| compound | space group | case | functional | remark | result |
|---|---|---|---|---|---|
| Ba4Gd3AlCd2Se2O18 | P-1 | - | ML-DFT-HSE06 | - | electronic part of the relative permittivity (ε$_{el}$) 3.9 |
| glassy Al$_{0.63}$Si$_{0.37}$O$_{0.55}$N$_{0.76}$ | - | - | ML-r2SCAN with HSE06's shift | a learned potential made the glass; this method failed a lab check | predicted E$_{Tauc}$ 4.7 eV |
| BaFeLaP$_2$O$_9$ | C2/c, #15 | - | ML-r2SCAN+U | - | effective mass of a hole (m*$_h$) 8 m₀ |
| CaMg on amorphous HfO2 with 7 O/nm² between them | - | - | ML-DFT-r2SCAN | a learned potential made the glass; this method failed a lab check | gate electrode EWF 3.3 eV |
| K$_3$Se$_4$Cl | R3m, #160 | - | ML-HSEsol | - | total (electronic + ionic) dielectric constant 7 |
| In$_2$YCo$_4$As$_3$ | P$\bar{4}$m2, #115 | - | ML-DFT-r2SCAN | - | plasma frequency ω$_p$ 2.5 eV |
| Ag$_3$NbSe$_2$Te$_2$ | P$\bar{4}$2$_1$c, #114 | calculated at 300 K | ML-r2SCAN+rVV10 | - | lattice thermal conductivity without isotope scattering 1.7 W/mK |
| CaYSc$_2$B$_{12}$C$_2$ | Cm, #8 | (010) surface | ML-DFT-PBEsol | - | work function Φ 3.9 eV |